## I4/mmm In(101) on P63/mmc Na3P(0001)
ML-r2SCAN+rVV10 results
remark: this method failed a lab check
interface separation energy: 0.7 J/m2

## cubic YZn(110)/rhombohedral Pt2Te3(0001)
ML-r2SCAN+rVV10 results
remark: this method failed a lab check
interface separation energy: 1.5 J/m2

## amorphous Ge25Sb22Se47Te6
ML-r2SCAN with HSE06's shift results
remark: a learned potential made the glass; this method failed a lab check
predicted Tauc band gap: 0.9 eV

## Ba3AlAs3 [Cmce], As on Al's site
ML-r2SCAN+rVV10 with HSE06 band edges results
remark: further charges may be stable
acceptor ionization energy (0/-): 1.1 eV

## Ga2Te3 [Cc], Mg-for-Ga substitution
ML-r2SCAN+rVV10 with HSE06 band edges results
remark: further charges may be stable
acceptor ionization energy (0/-): 0.1 eV

## amorphous Sb40Mg34Sr21V5 oxide
ML-r²SCAN results
remark: a learned potential made the glass
formation energy: -2.5 eV atom⁻¹

## Mg2SeO [Pnma]
ML-r²SCAN results
predicted band gap: 3.0 eV

## hexagonal BaAgSb(0001)/tetragonal CuAl2(110)
ML-r2SCAN+rVV10 results
remark: this method failed a lab check
interface separation energy: 0.8 J/m2

## KRbSn3Br8 [Aea2]
ML-HSE results
predicted band gap: 2.2 eV

## Rh(111) on LiAlO2(100) (γ-LiAlO2 structure)
ML-r2SCAN+rVV10 with HSE06 band edges results
Schottky barrier to the conduction band: 2.7 eV

## In0.0625Ga0.9375As0.5625Sb0.4375/In0.5Al0.5As0.25P0.75 heterojunction (substrate: GaAs(001))
ML-HSE06 + spin-orbit coupling results
remark: this method failed a lab check
hole barrier from the first layer into the second layer: 1.2 eV

## ScHfAl4 [Amm2]
ML-r²SCAN results
incompressibility: 105 GPa